| Crystal | Space group | Theory | Estimated band gap E_g [eV] |
|---|---|---|---|
| tetragonal CaFeNiSb2 | I-4m2, no. 119 | ML-HSE | 0.00 |